Estimates, from a fitted model

compound | ML-estimated band gap [electron volts]
Cu0.1875Li0.5625Ag0.2InTe2, 1.17
C32.4Al3.6H30O6, 3.63
Y2SnPS10, 2.41
Mg2SiSe4, 3.02
CsLaCdSe3 (Cmcm, no. 63), 2.73
GdP2BiO8, 5.05
N2As0.1O4.9, 3.11
YVCd2O6, 3.09
Si0.99Ge0.01Hg4S6, 2.03
Fe0.2Ga0.8TaO4, 3.48
GeHgO4Sr, 3.30
NiTa2S6, 0.56
Ba2YDy0.6In0.4Te5, 1.27
Rb3TeIn4 (Pmmn, no. 59), 0.81
AsGa0.3Ge0.7S, 1.89
Cs2NaScBr6, 4.31
FeS0.98Se0.02, 0.82
Bi3B0.8Cr0.2TeO9, 2.51
Rb4HfSe4, 2.84
Ba2B5H7O13, 6.66
W0.25Ge0.75Se2, 1.31
Lu3Mo(BrO2)3, 2.89
ZnAg2GeSe2.9O1.1, 1.76
Ag2.2Cs0.8MgC2ClO6, 3.61